Pb(111)/W$_2$C(111) stack / ML-r2SCAN+rVV10 (remark: this method failed a lab check) / work of separation (WoS): 2.00 J m⁻²
Mo(110)/LaInO$_3$(010) stack / ML-r2SCAN+rVV10 (remark: this method failed a lab check) / work of separation (WoS): 3.09 J m⁻²